Estimates from a network trained on simulations:

## IrO2(101) (rutile type)/Ca(001) interface
ML-r2SCAN+rVV10 results
remark: this method failed a lab check
ideal work of separation (W_sep): 3.90 J m⁻²